# Machine-learning estimates for real and hypothetical materials (not first-principles results)

[ML-DFT-r2SCAN] Ta3In/amorphous Al2O3 (remark: a learned potential made the glass): W_sep (unrelaxed) = 1.16 J m⁻²
[ML-DFT-r2SCAN] Re3Au/amorphous SiO2 (remark: a learned potential made the glass): W_sep (unrelaxed) = 0.37 J m⁻²
[ML-DFT-r2SCAN] AuMo/amorphous ZrO2, interfacial oxygen 2 nm⁻² (remark: a learned potential made the glass): W_sep (unrelaxed) = 2.18 J m⁻²
[ML-DFT-r2SCAN] crystalline ZrAlN2 on amorphous SiO2 (remark: a learned potential made the glass): W_sep (unrelaxed) = 1.93 J m⁻²
[ML-DFT-r2SCAN] crystalline AlNb/amorphous HfSiO4 (remark: a learned potential made the glass): W_sep (unrelaxed) = 1.66 J m⁻²
[ML-DFT-r2SCAN] crystalline Nb3WC4/amorphous ZrO2, interfacial oxygen 2 nm⁻² (remark: a learned potential made the glass): W_sep (unrelaxed) = 3.41 J m⁻²
[ML-DFT-r2SCAN] Ir3Ni/amorphous Al2O3, interfacial oxygen 4.5 nm⁻² (remark: a learned potential made the glass): W_sep (unrelaxed) = 1.66 J m⁻²
[ML-DFT-r2SCAN] crystalline AlW on amorphous ZrO2 (remark: a learned potential made the glass): W_sep (unrelaxed) = 2.96 J m⁻²
[ML-DFT-r2SCAN] crystalline TaAlC2/amorphous Al2O3, interfacial oxygen 4.5 nm⁻² (remark: a learned potential made the glass): W_sep (unrelaxed) = 2.51 J m⁻²
[ML-DFT-r2SCAN] crystalline PtW on amorphous Al2O3 (remark: a learned potential made the glass): W_sep (unrelaxed) = 2.37 J m⁻²
[ML-DFT-r2SCAN] crystalline Zr3MoC4 on amorphous ZrO2 with 2 O/nm² between them (remark: a learned potential made the glass): W_sep (unrelaxed) = 4.08 J m⁻²
[ML-DFT-r2SCAN] FeTi/amorphous SiO2 (remark: a learned potential made the glass): W_sep (unrelaxed) = 2.52 J m⁻²